Rough figures, taken from calculations and perturbed at random

monoclinic ZrO2 (space group P21/c), Si on the Zr site next to F on the O site
functional: approximate HSE
association energy (energy cost of separating the pair) for neutral defects: 0.93 eV

aluminum nitride AlN, N monovacancy next to Mg on the Al site
functional: approximate HSE
association energy (energy cost of separating the pair) for (Mg(Al)–V(N))^• from Mg(Al)′ + V(N)^••: 2.08 eV